Learned estimates of DFT results for materials that may not exist (not simulated directly):

[ML-r2SCAN+rVV10 with HSE06 band edges] 4H SiC(11-20) with a face-centered cubic Rh(111) overlayer, coincidence cell 2 (remark: this method failed a lab check): electron Schottky barrier = 1.77 eV
[ML-r2SCAN+rVV10 with HSE06 band edges] tetragonal HgF2(100) with a cubic Fe(110) overlayer (remark: this method failed a lab check): electron Schottky barrier = -0.05 eV
[ML-r2SCAN+rVV10 with HSE06 band edges] P6/mmm YB2(10-10) on P-3m1 HfSe2(0001) (remark: this method failed a lab check): electron Schottky barrier = 0.27 eV
[ML-r2SCAN+rVV10 with HSE06 band edges] cubic antiperovskite Sr3BiN(110) with a tetragonal NbRu(101) overlayer (remark: this method failed a lab check): electron Schottky barrier = 0.53 eV
[ML-r2SCAN+rVV10 with HSE06 band edges] orthorhombic inverse perovskite Sr3SiO(010) with an α-Co2Si(100) overlayer (remark: this method failed a lab check): electron Schottky barrier = 0.90 eV
[ML-r2SCAN+rVV10 with HSE06 band edges] orthorhombic perovskite BaPbO3(001) with a hexagonal Zr(10-10) overlayer (remark: this method failed a lab check): electron Schottky barrier = -1.05 eV
[ML-r2SCAN+rVV10 with HSE06 band edges] Fm-3m Cu(100) on F-43m InAs(110) (remark: this method failed a lab check): electron Schottky barrier = -0.37 eV
[ML-r2SCAN+rVV10 with HSE06 band edges] B1 MgO(100) with a tetragonal SrGa4(101) overlayer (remark: this method failed a lab check): electron Schottky barrier = 2.79 eV
[ML-r2SCAN+rVV10 with HSE06 band edges] cubic Li2Te(111) with a cubic HoTe(100) overlayer (remark: this method failed a lab check; 4f levels left out): electron Schottky barrier = 0.93 eV
[ML-r2SCAN+rVV10 with HSE06 band edges] triclinic Ca2V2O7(001) with a face-centered cubic Pt(111) overlayer (remark: this method failed a lab check): electron Schottky barrier = 1.18 eV
[ML-r2SCAN+rVV10 with HSE06 band edges] Pnma Cr3C2(100) on P3121 Te(10-10) (remark: this method failed a lab check): electron Schottky barrier = 0.27 eV
[ML-r2SCAN+rVV10 with HSE06 band edges] I4/mmm VNi3(001) on Fm-3m SrS(100) (remark: this method failed a lab check): electron Schottky barrier = 0.40 eV